Surrogate-model predictions

Task: estimate the surrogate HSE06 result for the -2 state of Ge_int in CdTe (space group F-43m) (zinc-blende).
Answer: hopping barrier for long-range diffusion 0.83 eV